Within ML-r2SCAN, trigonal ScGeTe3 [P-31m, no. 162] is found to have a high-frequency dielectric constant ε∞ (r2SCAN) of 10.

Within ML-r2SCAN, tetragonal MgYNi4Si4 [P4mm, no. 99] is found to have a predicted bandgap energy of 0.0 eV.

a-Al–Sc–O–N (32.3 at.% Al, 13.2 at.% Sc, 27.3 at.% O and 27.3 at.% N) was studied in ML-r²SCAN+rVV10 (remark: a learned potential made the glass), where its density (d) equals 3.3 g/cc.

RbNaAs2H4S2O6 [P-1] was studied in ML-HSE06, where its predicted bandgap energy equals 5.0 eV.